Read every value below as a machine-learned estimate of what the stated method would give, not as a calculation or measurement. Some random noise has been added.

With surrogate r2SCAN, the interface segregation energy (referenced to the dopant inside the semiconductor, negative if the best interface site attracts it) for Ga at a site normally held by Ge at the interface between PtGa2 and Ge(111) (remark: an idealized interface) is -0.70 eV.
If surrogate HSE06 is used for an extra Fe atom between lattice sites directly beside substitutional P on the As site in BAs (F-43m) (remark: all defects neutral), the resulting pairwise binding energy is 0.9 eV.
Surrogate r2SCAN+rVV10 relaxed film-substrate work of separation for B-ended aluminium diboride-type TaB2(0001) covered first with 2.3e14 atoms/cm² of O and then with Cu(001) (remark: this method has passed no lab check, and failed one on pairs that react): 2.47 J/m2.
This section concerns the 1NN complex of substitutional H on the P site with La substituting for In in InP (F-43m), whose binding energy (cost of moving the two defects far apart, all species neutral) in surrogate HSE06 is about 0.9 eV.
Checked the surrogate r2SCAN segregation energy for an interface between TiCu2Al and Si(110) containing an extra Nb atom between lattice sites (remark: an idealized interface) and got about -2.3 eV.
The neutral complex binding energy obtained with surrogate HSE06 for the first-neighbour pair formed by one Ru atom in an interstitial position and one Mn atom in an interstitial position in rutile SnO2 is -0.04 eV.
[surrogate HSE06] The pair dissociation energy (energy needed to split the neutral pair into isolated neutral defects) for one Be atom in place of a host Si atom and Cu at a site normally held by Ge side by side in SiGe is about 0.6 eV.
The value we adopt for the surrogate r2SCAN segregation energy (best interface site versus semiconductor bulk, negative values favour pile-up) of a single Sn atom replacing Si at the ScGe (CrB type)/SiGe(001) interface (remark: an idealized interface) is about 0.48 eV.
Note on a substitutional Be atom where Hf (hcp) meets Si(001) (remark: an idealized interface): bulk-to-interface segregation energy with surrogate r2SCAN is -2.59 eV.
Going by surrogate HSE06, the interstitial trapping energy (energy before capture minus energy after, neutral charge states throughout) for an interstitial Ta atom attached to a vacant site bordered by two Be in substitutional positions in Ge (Fd-3m) should be 2.9 eV.
The surrogate HSE06 data give the binding energy (separated minus paired, all defects neutral) for a single Fe interstitial and La on the Ce sublattice in adjacent positions in the CeO2 (Fm-3m) lattice as about 1.1 eV.
Applied to the Pd(001)/Pd-ended PdCoO2(0001) (delafossite structure) interface after the addition of B at a coverage of 1 ML (remark: not checked against measurements), surrogate r2SCAN gives the work of separation after relaxation as 4.24 J/m2.
At the surrogate HSE06 level, the neutral complex binding energy for a single W atom replacing Zn paired with one F atom in place of a host Te atom at nearest-neighbour distance in zinc-blende ZnTe is 0.39 eV.
In this work, the best-site segregation energy (interface minus semiconductor interior) for an interstitial Li atom at the boundary between Si(001) and a film of Mg (hcp) (remark: an idealized interface) at the surrogate r2SCAN level is 0.0 eV.
The pairwise binding energy for H substituting for O and F occupying one O site in adjacent positions in the HfO2 (Pca21) lattice (remark: all defects neutral), according to surrogate HSE06, is 2.78 eV.
